At the ML-r²SCAN level, monoclinic Sc12V3Cr3Ir8 (C2/m) shows a bulk modulus of 131 GPa.